# Surrogate-model predictions for known or invented materials

| Crystal | Space group | Functional | Result |
|---|---|---|---|
| Co2TaAsO6 | P-3 | ML-HSE06 | optical permittivity ε_opt 4.07 |
| CuZn2AlTe4 | I-4 | ML-r2SCAN and r2SCAN+rVV10 | optical permittivity ε_opt 8.3 |
| Cs3CuFe6FrLa2S13 | P1, no. 1 | ML-r2SCAN and r2SCAN+rVV10 | optical permittivity ε_opt 6.08 |
| BaClIO6 | P2/c, no. 13 | ML-r2SCAN | optical permittivity ε_opt 3.12 |
| GdAsO3 | Pnma | ML-HSE06 | optical permittivity ε_opt 4.28 |
| AgBr8CaLaSn | P-1, no. 2 | ML-r2SCAN | r2SCAN high-frequency relative permittivity 3.97 |
| Al2O7Sb2Sr | R32, no. 155 | ML-r2SCAN | optical permittivity ε_opt 3.24 |
| GeMnO5Ti | P-1, no. 2 | ML-r2SCAN+U+rVV10 and HSE06 | optical permittivity ε_opt 4.29 |
| Ca3GeO5 | R3m | ML-r2SCAN | optical permittivity ε_opt 3.23 |
| ordered Hf0.875Zr0.125O2 | P1, no. 1 | ML-HSE06 | optical permittivity ε_opt 4.38 |
| As6BaCr3Na2O36Sn6 | P-1, no. 2 | ML-HSE06 | optical permittivity ε_opt 3.54 |
| BiLaTe3 | R3m, no. 160 | ML-r2SCAN | r2SCAN high-frequency relative permittivity 13.5 |
| Cu2Mg2Sb4Sr3 | P-3m1, no. 164 | ML-r2SCAN and r2SCAN+rVV10 | optical permittivity ε_opt 10.5 |
| Li2ZnSnTeS3 | Cm | ML-r2SCAN | optical permittivity ε_opt 5.52 |
| Sr2NiMo4O10Cl2 | P-1 | ML-r2SCAN+U and HSE06 | optical permittivity ε_opt 4.77 |
| Ba2CaH6 | Fm-3m, no. 225 | ML-HSE06 | optical permittivity ε_opt 3.70 |